Estimated by a model fitted to DFT

Task: estimate the surrogate r2SCAN+rVV10 result for In (001) (I4/mmm)/P (010) (Cmce) (remark: this method failed a lab check: work of separation).
Answer: work of separation 0.47 J/m²

Q: What does surrogate r2SCAN+rVV10 give for Fm-3m KF(100) on P21/m ZrSe3(001)?
A: The work of separation is 0.23 J/m².

Task: estimate the surrogate r2SCAN+rVV10 result for Ru (0001) (P6_3/mmc)/Mg (0001) (P6_3/mmc).
Answer: work of separation 3.03 J/m²

Task: estimate the surrogate r2SCAN+rVV10 result for HfSi2 (010) (Cmcm)/NiO (100) (Fm-3m) (remark: this method failed a lab check: work of separation).
Answer: work of separation 1.3 J/m²

Task: estimate the surrogate r2SCAN+rVV10 result for TmIn3 (110) (Pm-3m)/Mo (110) (Im-3m).
Answer: work of separation 3.11 J/m²

Q: What does surrogate r2SCAN+rVV10 give for P-421c Pd4S(001) on Fd-3m C(100) (remark: this method failed a lab check: work of separation)?
A: The work of separation is 3.36 J/m².

Task: estimate the surrogate r2SCAN+rVV10 result for ZrSiSe (001) (P4/nmm)/BiOCl (001) (P4/nmm) (remark: this method failed a lab check: work of separation).
Answer: work of separation 0.24 J/m²

Task: estimate the surrogate r2SCAN+rVV10 result for MoSe2 (0001) (P6_3/mmc)/RbNdSe2 (0001) (R-3m).
Answer: work of separation 0.29 J/m²

Task: estimate the surrogate r2SCAN+rVV10 result for LuN (100) (Fm-3m)/BaZrO3 (100) (Pm-3m).
Answer: work of separation 1.14 J/m²

Task: estimate the surrogate r2SCAN+rVV10 result for PtGe (001) (Pnma)/PdCoO2 (0001) (R-3m).
Answer: work of separation 3.75 J/m²

Q: What does surrogate r2SCAN+rVV10 give for NdGa2 (10-11) (P6/mmm)/Ir (111) (Fm-3m)?
A: The work of separation is 3.96 J/m².

Task: estimate the surrogate r2SCAN+rVV10 result for I-42d MgSiAs2(101) on C2/m Ga2O3(100).
Answer: work of separation 0.68 J/m²